Au₂Ca₅Rh₂ [Cmce, no. 64]
functional: ML-r²SCAN
bare plasma frequency ω_pl: 2.37 eV

GaLu₂Pd₂ [P4/mbm, no. 127]
functional: ML-r²SCAN
bare plasma frequency ω_pl: 4.31 eV